These calculated values have been blurred a little, so none is exact

- 4H-silicon carbide, defect pair of a boron-on-silicon substitution and a phosphorus-on-carbon substitution: approximate DFT-HSE06 (remark: B_Si–P_C(0) can rearrange into a lower defect) binding energy E_b (> 0 is attractive) for Fermi level at the conduction band minimum 1.67 eV
- diamond (carbon), defect pair of tin at a substitutional site and hydrogen at an interstitial site: approximate DFT-HSE06 binding energy E_b (> 0 is attractive) for Sn_C[0] + Hᵢ[+] → (Sn_C–Hᵢ)[+] 1.23 eV
- wurtzite gallium nitride, defect pair of a phosphorus-on-nitrogen substitution and a phosphorus-on-nitrogen substitution: approximate DFT-HSE06 binding energy E_b (> 0 is attractive) for Fermi level at the valence band maximum 1.55 eV
- GaAs (F-43m), C migration by the interstitial mechanism, zinc-blende, charge 0, unpaired electrons: 2: approximate DFT-r2SCAN (remark: The search reached its limit of time before it had tried every likely hop, so a lower path is likelier than usual; If the spin changes on the way, to 0 unpaired electrons, the barrier in r2SCAN could be as low as 0.86 eV; If the spin changes on the way, to 0 unpaired electrons, the barrier in HSE06 could be as low as 0.87 eV) 3D migration barrier 1 eV